Calculated results with some random noise added

Formula  System  Theory  Remark  Result
hexagonal La2O3  Y substituting for La directly beside Y at a site normally held by La  approximate HSE06  -  binding energy (positive if they attract) (Y_La(0) + Y_La(+1) → Y_La–Y_La(+1)) 0.09 eV
diamond-cubic Ge  Bi on Ge's site next to C on Ge's site  approximate HSE06  -  binding energy (positive if they attract) (Bi_Ge(+1) + C_Ge(0) + e⁻ → Bi_Ge–C_Ge(0)) 0.59 eV
wurtzite GaN  Fe on Ga's site next to interstitial Ga  approximate HSE06  Fe_Ga–Ga_i(+1) has rearranged away from the named sites  binding energy (positive if they attract) (between neutral defects) 3.64 eV
zinc-blende GaAs  Zn substituting for Ga beside Zn in place of one Ga atom  approximate HSE06  -  binding energy (attraction positive) for Zn_Ga(-1) + Zn_Ga(-1) + h⁺ → Zn_Ga–Zn_Ga(-1) -0.2 eV